Learned estimates of DFT results for real and hypothetical materials (not calculations).

| Formula | Space group | Method | Remark | Result |
|---|---|---|---|---|
| K₂Ta₆Co₂Mo₃O₂₃ | P4̄m2, No. 115 | ML-r2SCAN+U | - | predicted VBM–CBM gap 1.16 eV |
| Pm-3m NbRh3(110) on Pm-3m PbTiO3(110), fit 2 | - | ML-r2SCAN+rVV10 | this method failed a lab check | work of interfacial separation 2.64 J/m^2 |
| Y₃Zr₂Sb₃ | P6₃/mcm, No. 193 | ML-r2SCAN+rVV10 | - | unscreened plasma frequency 2.63 eV |
| SiO₂/HfO₂ (amorphous, oxide dipole layer with Ca/W = 50/50) | - | ML-r2SCAN meta-GGA | a learned potential made the glass; this method failed a lab check; the HfO2 is largely crystalline | threshold voltage shift -0.493 V |